# Properties predicted by machine learning for real and hypothetical materials (not calculations)

ML-HSE run on a-Si21Ti9.1Al4.9O59.8N5.2 (remark: a learned potential made the glass) finished: predicted band gap including tail states = 3.8 eV